A fitted model's guesses for materials that may not exist (not calculations).

According to ML-r²SCAN+rVV10 with HSE06 band edges, PrMg(110)/SiC₂N₄(110) (remark: this method failed a lab check; 4f levels left out) has a Schottky barrier height for electrons of 2.2 eV.
According to ML-r²SCAN+rVV10 with HSE06 band edges, Ni(100)/BaSe(100) (remark: this method failed a lab check) has a Schottky barrier height for electrons of 0.3 eV.
At the ML-r²SCAN+rVV10 with HSE06 band edges level, YMg(100)/CuScS₂(112̄0) (remark: this method failed a lab check) shows a Schottky barrier height for electrons of 0.4 eV.
According to ML-r²SCAN+rVV10 with HSE06 band edges, TaSb₂(101̄)/KTbS₂(101̄4) (remark: this method failed a lab check; 4f levels left out) has a Schottky barrier height for electrons of 1.8 eV.
At the ML-r²SCAN+rVV10 with HSE06 band edges level, P63/mmc Mg(0001) on R-3m NaInSe2(01-12) (remark: this method failed a lab check) shows a Schottky barrier height for electrons of -0.1 eV.
At the ML-r²SCAN+rVV10 with HSE06 band edges level, In(101)/MgMoN₂(101̄2) (remark: this method failed a lab check) shows a Schottky barrier height for electrons of 1.1 eV.
According to ML-r²SCAN+rVV10 with HSE06 band edges, CuAu(110)/monoclinic HfO₂(101̄), lattice match 2 (remark: this method failed a lab check) has a Schottky barrier height for electrons of 2.4 eV.
At the ML-r²SCAN+rVV10 with HSE06 band edges level, NbRu(101)/Ba₃In₂O₆(001) (remark: this method failed a lab check) shows a Schottky barrier height for electrons of -0.4 eV.
According to ML-r²SCAN+rVV10 with HSE06 band edges, CuS₂(110)/LiI(100) (remark: this method failed a lab check) has a Schottky barrier height for electrons of 3.9 eV.
At the ML-r²SCAN+rVV10 with HSE06 band edges level, TiSb₂(110)/BaSiN₂(010) (remark: this method failed a lab check) shows a Schottky barrier height for electrons of 3.7 eV.
At the ML-r²SCAN+rVV10 with HSE06 band edges level, WN(0001)/ScPtSb(110) (remark: this method failed a lab check) shows a Schottky barrier height for electrons of 0.7 eV.
According to ML-r²SCAN+rVV10 with HSE06 band edges, AuSn(101̄0)/GaTe(201̄) (remark: this method failed a lab check) has a Schottky barrier height for electrons of 0.7 eV.
According to ML-r²SCAN+rVV10 with HSE06 band edges, NiB(010)/K₂HgO₂(001) (remark: this method failed a lab check) has a Schottky barrier height for electrons of 2.5 eV.
At the ML-r²SCAN+rVV10 with HSE06 band edges level, Y₂C₃(100)/NaCl(100) (remark: this method failed a lab check) shows a Schottky barrier height for electrons of 1.5 eV.
At the ML-r²SCAN+rVV10 with HSE06 band edges level, Fd-3m ScNi2(111) on P-4m2 AlInAs2(100) [zincblende (110)], fit 4 (remark: this method failed a lab check) shows a Schottky barrier height for electrons of 0.5 eV.
At the ML-r²SCAN+rVV10 with HSE06 band edges level, LaSb(100)/IrAs₃(110) (remark: this method failed a lab check) shows a Schottky barrier height for electrons of 1.0 eV.